Task: estimate the ML-HSE06+SOC result for the In$_{0.625}$Al$_{0.375}$As$_{0.625}$Sb$_{0.375}$/In$_{0.4375}$Ga$_{0.5625}$As$_{0.8125}$Sb$_{0.1875}$ heterojunction, strained to InP (001) (remark: this method failed a lab check).
Answer: valence band step from In$_{0.4375}$Ga$_{0.5625}$As$_{0.8125}$Sb$_{0.1875}$ to In$_{0.625}$Al$_{0.375}$As$_{0.625}$Sb$_{0.375}$ 0.13 eV

Q: What does ML-HSE06+SOC give for the Cd$_{0.375}$Zn$_{0.625}$S/AlP heterojunction, strained to GaAs (001) (remark: this method failed a lab check)?
A: The valence band step from AlP to Zn$_{0.625}$Cd$_{0.375}$S is -0.66 eV.

Task: estimate the ML-HSE06+SOC result for the In$_{0.375}$Ga$_{0.625}$As$_{0.25}$P$_{0.75}$/Al$_{0.4375}$Ga$_{0.5625}$As$_{0.9375}$Sb$_{0.0625}$ heterojunction, strained to GaAs (110) (remark: this method failed a lab check).
Answer: valence band step from Al$_{0.4375}$Ga$_{0.5625}$As$_{0.9375}$Sb$_{0.0625}$ to In$_{0.375}$Ga$_{0.625}$As$_{0.25}$P$_{0.75}$ -0.20 eV

Q: What does ML-HSE06+SOC give for the In$_{0.25}$Al$_{0.0625}$Ga$_{0.6875}$Sb/InP heterojunction, strained to GaSb (001) (remark: this method failed a lab check)?
A: The valence band step from InP to In$_{0.25}$Al$_{0.0625}$Ga$_{0.6875}$Sb is 0.88 eV.

Q: What does ML-HSE06+SOC give for In0.3125Al0.125Ga0.5625As/In0.25Al0.75As0.625Sb0.375 on InP(001) (remark: this method failed a lab check)?
A: The valence band step from In$_{0.25}$Al$_{0.75}$As$_{0.625}$Sb$_{0.375}$ to In$_{0.3125}$Al$_{0.125}$Ga$_{0.5625}$As is -0.08 eV.

Task: estimate the ML-HSE06+SOC result for InAs0.5P0.5/In0.6875Al0.25Ga0.0625As on In0.75Al0.25As(001) (remark: this method failed a lab check).
Answer: valence band step from In$_{0.6875}$Al$_{0.25}$Ga$_{0.0625}$As to InAs$_{0.5}$P$_{0.5}$ -0.07 eV

Q: What does ML-HSE06+SOC give for the Ga$_{0.8125}$Al$_{0.1875}$As/In$_{0.5625}$Al$_{0.0625}$Ga$_{0.375}$P heterojunction, strained to GaAs (001) (remark: this method failed a lab check)?
A: The valence band step from In$_{0.5625}$Al$_{0.0625}$Ga$_{0.375}$P to Al$_{0.1875}$Ga$_{0.8125}$As is 0.38 eV.

Task: estimate the ML-HSE06+SOC result for GaAs0.125Sb0.875/InAs on AlAs0.5625Sb0.4375(001) (remark: this method failed a lab check).
Answer: valence band step from InAs to GaAs$_{0.125}$Sb$_{0.875}$ 0.59 eV

Q: What does ML-HSE06+SOC give for the Al$_{0.6875}$In$_{0.3125}$N/Ga$_{0.75}$In$_{0.25}$N heterojunction, strained to GaN (10−10) (remark: this method failed a lab check)?
A: The valence band step from In$_{0.25}$Ga$_{0.75}$N to In$_{0.3125}$Al$_{0.6875}$N is -0.30 eV.

Task: estimate the ML-HSE06+SOC result for AlAs0.1875P0.8125/AlP0.875Sb0.125 on GaP(001) (remark: this method failed a lab check).
Answer: valence band step from AlP$_{0.875}$Sb$_{0.125}$ to AlAs$_{0.1875}$P$_{0.8125}$ -0.48 eV

Q: What does ML-HSE06+SOC give for the In$_{0.1875}$Ga$_{0.8125}$As$_{0.5}$Sb$_{0.5}$/In$_{0.4375}$Al$_{0.5}$Ga$_{0.0625}$As$_{0.25}$Sb$_{0.75}$ heterojunction, strained to InAs (001) (remark: this method failed a lab check)?
A: The valence band step from In$_{0.4375}$Al$_{0.5}$Ga$_{0.0625}$As$_{0.25}$Sb$_{0.75}$ to In$_{0.1875}$Ga$_{0.8125}$As$_{0.5}$Sb$_{0.5}$ is 0.08 eV.

Task: estimate the ML-HSE06+SOC result for the In$_{0.3125}$Ga$_{0.6875}$As$_{0.1875}$Sb$_{0.8125}$/MgTe$_{0.1875}$Se$_{0.8125}$ heterojunction, strained to InP (110) (remark: this method failed a lab check).
Answer: valence band step from MgSe$_{0.8125}$Te$_{0.1875}$ to In$_{0.3125}$Ga$_{0.6875}$As$_{0.1875}$Sb$_{0.8125}$ 2.18 eV

Task: estimate the ML-HSE06+SOC result for In0.1875Al0.6875Ga0.125As/AlAs0.75Sb0.25 on GaAs(110) (remark: this method failed a lab check).
Answer: valence band step from AlAs$_{0.75}$Sb$_{0.25}$ to In$_{0.1875}$Al$_{0.6875}$Ga$_{0.125}$As -0.25 eV

Q: What does ML-HSE06+SOC give for the Al$_{0.9375}$Ga$_{0.0625}$As$_{0.8125}$P$_{0.1875}$/AlP$_{0.4375}$As$_{0.5625}$ heterojunction, strained to GaAs (001) (remark: this method failed a lab check)?
A: The valence band step from AlAs$_{0.5625}$P$_{0.4375}$ to Al$_{0.9375}$Ga$_{0.0625}$As$_{0.8125}$P$_{0.1875}$ is 0.12 eV.

Task: estimate the ML-HSE06+SOC result for the Cd$_{0.8125}$Zn$_{0.1875}$Te/Al$_{0.25}$Ga$_{0.75}$As$_{0.3125}$Sb$_{0.6875}$ heterojunction, strained to CdSe$_{0.25}$Te$_{0.75}$ (001) (remark: this method failed a lab check).
Answer: valence band step from Al$_{0.25}$Ga$_{0.75}$As$_{0.3125}$Sb$_{0.6875}$ to Zn$_{0.1875}$Cd$_{0.8125}$Te -0.68 eV

Task: estimate the ML-HSE06+SOC result for Ge0.9375Sn0.0625/AlAs on InP(001) (remark: this method failed a lab check).
Answer: valence band step from AlAs to Ge$_{0.9375}$Sn$_{0.0625}$ 1.14 eV